These calculated values have been blurred a little, so none is exact

{"compound": "beta-Ga2O3", "space_group": "C2/m", "system": "N on O's site next to interstitial Ga", "method": "approximate HSE06", "complex binding energy (neutral defects, isolated defects minus complex) [eV]": 2.36}
{"compound": "cuprite cuprous oxide", "system": "Cl_O–Mg_Cu", "method": "approximate HSE06", "remark": "Cl_O–Mg_Cu(0) can rearrange into a lower defect; Cl_O–Mg_Cu can rearrange into a lower defect", "(0/+) CTL above the VBM [eV]": 0.41}